Estimates for ideal, clean interfaces

ML-estimated r²SCAN+rVV10 gives bcc Na(100) on fcc Pd(111) a work of separation of 1.9 J/m².